Every entry in this file is a machine-learned estimate of what the listed functional would return, not a calculated or measured result. Some random noise has been added.

Result for the S_i defect placed at the Ir2Si (Co2Si type)-on-Ge(110) interface (remark: an idealized interface), ML-r2SCAN level, solute segregation energy (energy with the dopant at its preferred interface site less that with it in the semiconductor): -3.23 eV.
Next is Sc(0001)/CrB-type VB(111) with 1.3e15 atoms/cm² of F between film and substrate (remark: this method has passed no lab check, and failed one on pairs that react), where ML-r2SCAN+rVV10 puts the relaxed work of separation (cost per unit area of detaching the film, with the impurity on the more favourable face) at about 2.6 J/m².
ML-r2SCAN interfacial work of separation for Sb(0001)/FeB-type TiSi(210) with B at 8.2 atoms per nm² between film and substrate (remark: not checked against measurements): 0.79 J/m2.
Next is Sn(100) deposited over 7.9 atoms of Cl per square nanometre on δ-MoN-type MoN(0001) (remark: not checked against measurements), where ML-r2SCAN puts the relaxed work of separation (impurity left on the energetically preferred surface) at about 0.7 J/m2.
